{"formula": "AgGa3As2Se2", "sg": "C2", "xc": "ML-r2SCAN+D4", "shear modulus G [GPa]": 28.5}
{"formula": "Li12La2Sc3Te3As7", "sg": "P-1", "xc": "ML-DFT-r2SCAN", "shear modulus G [GPa]": 35.7}
{"formula": "SnMgSc", "sg": "P4/nmm", "xc": "ML-r2SCAN+rVV10", "shear modulus G [GPa]": 38.5}
{"formula": "GaIn2Pd5", "sg": "Amm2", "xc": "ML-DFT-r2SCAN", "shear modulus G [GPa]": 40.2}
{"formula": "AcPt2Ga", "sg": "Pnma", "xc": "ML-DFT-r2SCAN", "shear modulus G [GPa]": 27.6}
{"formula": "MgGe2Bi2", "sg": "P3m1", "xc": "ML-r2SCAN+rVV10", "shear modulus G [GPa]": 18.5}
{"formula": "Au3Ni4Mg", "sg": "P4/mmm", "xc": "ML-DFT-r2SCAN", "shear modulus G [GPa]": 50}
{"formula": "Pt4CoY7", "sg": "Cm", "xc": "ML-DFT-r2SCAN", "shear modulus G [GPa]": 24.4}
{"formula": "Mn3Pd", "sg": "P-4m2", "xc": "ML-DFT-r2SCAN", "shear modulus G [GPa]": 51}
{"formula": "Ba2TaNbFeAsO12", "sg": "P-1", "xc": "ML-r2SCAN+U", "shear modulus G [GPa]": 40.1}
{"formula": "Sn4La3Si2", "sg": "Pmm2", "xc": "ML-DFT-r2SCAN", "shear modulus G [GPa]": 29.2}
{"formula": "Zn2LaGe2", "sg": "P4/nmm", "xc": "ML-DFT-PBEsol", "shear modulus G [GPa]": 34.5}
{"formula": "Ba2YbFe2O6Cl", "sg": "P21/m", "xc": "ML-DFT-r2SCAN", "shear modulus G [GPa]": 43.1}
{"formula": "BaPbS3", "sg": "Pnma", "xc": "ML-DFT-r2SCAN", "shear modulus G [GPa]": 22.1}
{"formula": "lanarkite-type MoPb2O5", "xc": "ML-DFT-r2SCAN", "shear modulus G [GPa]": 15.5}
{"formula": "Li3V2O10P2", "sg": "P-1", "xc": "ML-r2SCAN+U", "shear modulus G [GPa]": 57}